Machine-learning estimates, not calculations

According to ML-estimated r²SCAN+rVV10, the Ni3P(110) [I-4]/BiOBr(001) [P4/nmm] interface (remark: this method failed a lab check: work of separation) has a work of separation of 0.5 J/m². According to ML-estimated r²SCAN+rVV10, the V(110) [Im-3m]/SrGa4(112) [I4/mmm] interface has a work of separation of 2.9 J/m².